Estimates, from a fitted model

# ML-estimated volume per atom [Å³]; ML-estimated thermal conductivity [W/(m K)]; ML-estimated highest Raman-active frequency [cm⁻¹]
Cr2NaNdO8 (P-1): 14.14 2.65 947
Al2.75Ga1.25Bi2O9: 12.02 3.52 894
Sr2LuTaO6: 13.79 2.91 821
FeSn2O2(PO4)2: 12.29 3.58 1131
Ni0.66Cu0.34Fe2O4: 10.36 5.9 687
TiAs2O3Br8: 27.7 0.82 814
Ca3ZnTa2O9: 12.14 1.98 834
orthorhombic Na2MoO2F4 (Pbcn): 13.97 1.55 978
monoclinic CuH6AuSi5N3O (P21/c): 14.15 2.75 2360
Sr2Sc2Sn2O9: 13.05 3.51 733
Co6Cr6C: 10.92 4.02 501
ScCo2Ge2: 14.77 30.4 345
trigonal Li2SrMg(PO4)2 (P-3): 10.95 2.48 1141
TmCRh3: 13.89 3.92 527
KCdIn2As3O12 (C2/c): 14.31 2.46 959
Sr3Ti8H6Se4S18: 20.4 0.98 1376